Cu3In2BiSe6 [C2] was studied in ML-r²SCAN, where its elastic constant (C33) equals 85 GPa.
Within ML-r²SCAN, ZrPd3 [Pmmn] is found to have an elastic constant (C33) of 290 GPa.
BaLi5Ga4Cu [P-3m1] was studied in ML-r²SCAN, where its elastic constant (C33) equals 76 GPa.
Within ML-r2SCAN+rVV10, C12H14SnBr4O6 [P-1] is found to have an elastic constant (C33) of 26 GPa.
C16H14Cl2N2O2 [P-1] was studied in ML-r2SCAN+rVV10, where its elastic constant (C33) equals 27 GPa.
Er2ZnCo3 [P63/mmc] was studied in ML-r²SCAN, where its elastic constant (C33) equals 180 GPa.
Ta7Se12 [C2/m] was studied in ML-r2SCAN+rVV10, where its elastic constant (C33) equals 99 GPa.
SrCdP2O7 [P-1] was studied in ML-r²SCAN, where its elastic constant (C33) equals 123 GPa.
Within ML-r2SCAN+rVV10, Cs2CaTe2 [Ibam] is found to have an elastic constant (C33) of 24 GPa.
Ru3Zn [Pmmn] was studied in ML-r²SCAN, where its elastic constant (C33) equals 422 GPa.
Na5Ti2Ge2O9(PO4) [P-1] was studied in ML-r²SCAN, where its elastic constant (C33) equals 151 GPa.
Within ML-r2SCAN+rVV10, RhNbSe4 [P6/m] is found to have an elastic constant (C33) of 124 GPa.